crystal, symmetry, method, absolute spin polarisation at the Fermi level [%]
V6Cr5Ni, Immm, ML-DFT-r2SCAN, 36.4